formula	symmetry	functional	formation energy [eV per atom]
Br$_{7}$IrPt	P2$_{1}$/c, no. 14	ML-r2SCAN+rVV10	-0.35
KAg7Ga8Te8Se8	P1	ML-HSEsol	-0.49
Hf$_{3}$NOs$_{2}$Ta	Fd-3m, no. 227	ML-DFT (r2SCAN)	-0.97
Y6TeSe2S3	C2/m	ML-DFT (r2SCAN)	-2.05
MoTi$_{2}$	P-3m1, no. 164	ML-vdW-DF-cx	-0.03
N$_{5}$O$_{5}$Sb$_{3}$Ta$_{2}$	P3, no. 143	ML-r2SCAN+rVV10	-1.25
Ir$_{6}$VZr$_{5}$	Immm, no. 71	ML-DFT (r2SCAN)	-0.88
F$_{2}$N$_{4}$ScY$_{4}$	P-3m1, no. 164	ML-r2SCAN+rVV10	-2.60